Values estimated by a neural network (not simulated directly):

## Rb$_{3}$NbO$_{2}$S$_{2}$ [Fmm2]
ML-r²SCAN+rVV10 results
hole effective mass: 2.6 m_e

## ScTaIr2Bi2 [Pmn21]
ML-r2SCAN results
hole effective mass: 0.5 m_e

## Ba$_{3}$OTe$_{2}$ [C2/c]
ML-r²SCAN+rVV10 results
hole effective mass: 1.3 m_e

## ordered Na$_{0.5}$Li$_{0.5}$VO$_{3}$ [C2/c]
ML-r2SCAN results
hole effective mass: 7 m_e